Predictions of a model fitted to DFT for possibly hypothetical materials:

compound; symmetry; functional; ΔEf [eV atom⁻¹]
RuGaCa3; Pm-3m; ML-r2SCAN meta-GGA; -0.1
Pt2PdHf; P4/mmm; ML-r2SCAN meta-GGA; -1.1
TaCu2S4; I-42m; ML-r2SCAN+D4; -0.6
CrSb2; C2/m; ML-r2SCAN+rVV10; 0.0
Na2Sr2PuO6; C2/m; ML-r2SCAN meta-GGA; -2.6
Tc4Ti2ZrGe4; Immm; ML-r2SCAN meta-GGA; -0.6
In3Rh4SrBa2; P-4m2; ML-r2SCAN meta-GGA; -0.5
MgCd5S6; C2; ML-HSE06 hybrid DFT; -0.9
ordered Mg0.75Zn0.25Au; P4/mmm; ML-DFT-LDA; -0.5
Au3Pd9Se2; R3m; ML-r2SCAN meta-GGA; -0.1
W2YTlO8; C2/c; ML-r2SCAN+rVV10; -2.6
Al4RhBaSi2; P4/mmm; ML-r2SCAN meta-GGA; -0.6